These calculated values have been blurred a little, so none is exact

Formula; Symmetry; Case; Method; Remark; Result
θ-Al2O3; C2/m; interstitial H atom immediately neighbouring one H atom in an interstitial position; approximate HSE06; -; transition level for +2/0 relative to the VBM 4.06 eV
hexagonal La2O3; -; first-neighbour pair formed by substitutional Al on the La site and Al occupying one La site; approximate HSE06; -; pair binding energy for a Fermi level at mid-gap 0.39 eV
β-Si3N4; -; C on N's site next to Ti on Si's site; approximate HSE06; -; binding energy of the neutral pair -0.81 eV
h-BN; P63/mmc; complex of Mg at a B site and an extra, interstitial H atom; approximate HSE06; -; association energy for Mg_B(-1) + H_i(+1) → Mg_B–H_i(0) 3.83 eV
wurtzite GaN; -; nearest-neighbour pair of Cd at a site normally held by Ga and Fe occupying one Ga site; approximate HSE06; -; complex binding energy for total charge 0 0.19 eV
ZB InP; -; C_P-C_P pair; approximate HSE06; at or just beyond a band edge in HSE06; (+4/+2) level measured from the valence band maximum -0.6 eV
zinc-blende AlAs; -; Te on As's site next to a vacancy of As; approximate HSE06; Te_As–v_As can rearrange into a lower defect; reaction energy gain for Te_As(+1) + v_As(+1) → Te_As–v_As(+2) -0.08 eV
alpha-SnO; -; Y_Sn substitution beside fluorine replacing an oxygen atom; approximate HSE06; F_O–Y_Sn(+2) has rearranged away from the named sites; complex binding energy with E_F at mid-gap 0.15 eV